Formula & Theory & Minimum interfacial distance [Å] \\
\hline
film of PaIr$_{3}$(111) [Pm-3m] on iridium(111) [Fm-3m] & ML-r²SCAN+rVV10 & 2.74 \\
film of molybdenum phosphide (10-10) [P-6m2] on Sn$_{2}$C$_{3}$(100) [I-43d] & ML-r²SCAN+rVV10 & 1.98 \\
film of copper vanadium selenide (100) [P-43m] on CaGeN$_{2}$(001) [I-42d] & ML-r²SCAN+rVV10 & 1.90 \\
Fm-3m MgS(100) on F-43m CuBr(100) & ML-r²SCAN+rVV10 & 2.24 \\
film of AgScO$_{2}$(0001) [R-3m] on lanthanum phosphide (100) [Fm-3m] & ML-r²SCAN+rVV10 & 2.33 \\
film of RbHoS$_{2}$(0001) [R-3m] on barium titanate (100) [Amm2] & ML-r²SCAN+rVV10 & 3.00 \\
P42/mnm TaO2(110) on P-4m2 Si3Ge(110) [diamond structure (100)] & ML-r²SCAN+rVV10 & 1.74 \\
Fm-3m LaS(100) on P63/mmc AlTi4N3(0001) & ML-r²SCAN+rVV10 & 2.50 \\
film of vanadium dihydride (111) [Fm-3m] on Ca$_{5}$P$_{3}$O$_{12}$F(11-20) [P6$_{3}$/m] & ML-r²SCAN+rVV10 & 2.05 \\
Pbcn W2C(010) on I41/amd In2S3(001) & ML-r²SCAN+rVV10 & 2.27 \\
film of Ti$_{2}$AlN(10-10) [P6$_{3}$/mmc] on MnPd(110) [P4/mmm] & ML-r²SCAN+rVV10 & 2.32 \\
film of cesium oxide (10-14) [R-3m] on barium oxide (100) [Fm-3m] & ML-r²SCAN+rVV10 & 2.76 \\
F-43m GaAs(100) on Fm-3m BaTe(100) & ML-r²SCAN+rVV10 & 2.76 \\
film of distrontium silicide (100) [Pnma] on magnesium oxide (100) [Fm-3m] & ML-r²SCAN+rVV10 & 2.64 \\
film of osmium diantimonide (110) [Pnnm] on thorium oxyselenide (001) [P4/nmm] & ML-r²SCAN+rVV10 & 2.85 \\
film of praseodymium oxychloride (001) [P4/nmm] on Ba$_{2}$ZrO$_{4}$(110) [I4/mmm] & ML-r²SCAN+rVV10 & 2.61 \\